Rough figures, taken from calculations and perturbed at random

approximate HSE06 gives the (Be_Ga + H_i) complex in gallium(III) antimonide (remark: at or just beyond a band edge in HSE06) a trap level E_t − E_v (0/2-) of 0.59 eV.
approximate HSE06 predicts that vacancy-assisted diffusion of substitutional S on Si sites in 4H-carborundum in P6_3mc (q = -2) has a migration barrier within the (0 0 1) plane of 4.79 eV.